* La4MgSi3O13 (space group P63), at 300 K: ML-r2SCAN meta-GGA isotopically pure lattice thermal conductivity 1.58 W/(m K)
* non-crystalline La-Al-O-N (cation ratio La:Al = 69:31, N/(N+O) = 0.15): ML-r2SCAN meta-GGA (remark: a learned potential made the glass) static dielectric constant 22.5
* Cu4 Ga3 La2 Pt1 (space group P-4m2): ML-r2SCAN meta-GGA resistivity at 300 K 46.3 μΩ cm
* Ac3 Rh2 (space group R-3): ML-r2SCAN meta-GGA shear modulus 13.6 GPa
* Be1 Cd1 Hg1 Se4 Zn1 (space group P1): ML-r2SCAN+rVV10 predicted band gap 1.33 eV
* ordered Ge0.5Si2.5As2 (space group C2/m): ML-r2SCAN meta-GGA predicted band gap 1.00 eV
* F1 Na1 O3 W1 (space group Cmc21), 300 K: ML-r2SCAN meta-GGA isotopically pure lattice thermal conductivity 2.31 W/(m K)
* Cd2 Fe3 O8 Rh1 (space group R-3m): ML-HSE06 hybrid DFT predicted band gap 2.57 eV
* Fe6 Si1 W1 (space group P4/mmm), (112) slab: ML-r2SCAN meta-GGA surface energy 2.41 J/m²
* Ca7 Ga1 N5 S1 (space group C2), (20-1) slab: ML-r2SCAN+rVV10 ionization potential 2.98 eV
* Ba4 La3 Mg4 (space group Immm): ML-r2SCAN meta-GGA plasma frequency 1.95 eV
* non-crystalline Zr–Al–H (73 at.% Zr, 13 at.% Al and 14 at.% H, density 2.329 g/cm³): ML-r2SCAN+rVV10 (remark: a learned potential made the glass) formation energy -0.10 eV/atom
* Ag1 S2 Y1 (space group P-421m), 300 K: ML-r2SCAN meta-GGA isotopically pure lattice thermal conductivity 1.67 W/(m K)
* Os3Ni/a-Al2O3 interface: ML-r2SCAN meta-GGA (remark: a learned potential made the glass; this method failed a lab check) effective work function 4.56 eV
* TiSi(001)/SiO2(101) (I-42d): ML-r2SCAN+rVV10 (remark: this method failed a lab check) work of separation 2.10 J/m²
* Lu2MnS4 thiospinel: ML-r2SCAN and HSE06 static dielectric constant 12.0
* amorphous Te60Zn32Ti8 oxide: ML-r2SCAN+rVV10 (remark: a learned potential made the glass) formation energy -1.42 eV/atom
* Rh3Nb/a-SiO2 interface: ML-r2SCAN meta-GGA (remark: a learned potential made the glass) unrelaxed work of separation 0.87 J/m²
* amorphous Zn48Sb29W18Te5 oxide: ML-r2SCAN+rVV10 (remark: a learned potential made the glass) formation energy -1.74 eV/atom
* fluorite-structured BaF2(110) covered by Li(110): ML-r2SCAN+rVV10 (remark: this method failed a lab check) work of separation 0.59 J/m²
* AlN(0001)–LaNi3 interface: ML-r2SCAN meta-GGA interface energy 1.36 J/m²
* Hf1 Mg1 N3 Sc1 (space group P3112), P_N defect: ML-DD-RSH-CAM (remark: further charges may be stable) transition level above valence band (+1/0) 0.27 eV
* Mg (space group Fm-3m), dilute Se solute: ML-r2SCAN meta-GGA heat of solution from its element -0.84 eV
* Ir1 Sc3 Zr1 (space group C2/m), (11-2) slab: ML-r2SCAN meta-GGA surface energy 1.38 J/m²